# Output of a DFT surrogate for materials that may not exist (not simulated directly)

- IrF4 in bilayer form: ML-r2SCAN+rVV10 (remark: this method failed a lab check) W_sep 0.29 J/m2
- bilayer CrOBr: ML-r2SCAN+rVV10 (remark: this method failed a lab check) W_sep 0.25 J/m2
- Mn(OH)2 in bilayer form: ML-r2SCAN+rVV10 (remark: this method failed a lab check) W_sep 0.57 J/m2
- AcBiTe3 in bilayer form: ML-r2SCAN+rVV10 (remark: this method failed a lab check) W_sep 0.28 J/m2
- NbS4I in bilayer form: ML-r2SCAN+rVV10 (remark: this method failed a lab check) W_sep 0.25 J/m2
- SbBiO4 in bilayer form: ML-r2SCAN+rVV10 (remark: this method failed a lab check) W_sep 0.48 J/m2
- bilayer LiBiO2: ML-r2SCAN+rVV10 (remark: this method failed a lab check) W_sep 0.35 J/m2
- Sb2AsS2 in bilayer form: ML-r2SCAN+rVV10 (remark: this method failed a lab check) W_sep 0.39 J/m2
- ZnI2 in bilayer form: ML-r2SCAN+rVV10 (remark: this method failed a lab check) W_sep 0.19 J/m2
- bilayer RhNiTe4: ML-r2SCAN+rVV10 (remark: this method failed a lab check) W_sep 0.74 J/m2
- InOCl in bilayer form: ML-r2SCAN+rVV10 (remark: this method failed a lab check) W_sep 0.21 J/m2
- Ta2TiSe7 in bilayer form: ML-r2SCAN+rVV10 (remark: this method failed a lab check) W_sep 0.34 J/m2